ML-r²SCAN gives Y4Rh2Ru intermetallic [R-3m] a Poisson ratio of 0.343. ML-r²SCAN predicts that strontium nickel cobalt antimonide (SrNiCoSb2) [P4/nmm] has a plasmonic quality −ε1/ε2 at 633 nm of 0.18. ML-r2SCAN+rVV10 predicts that rhombohedral B(10-11) deposited on cubic InSb(110), coincidence cell 2 has an interface dipole of 0.69 eV. ML-r²SCAN gives La12ScSn3 intermetallic [P4/mmm] an interband ε2 (3 eV) of 11.1.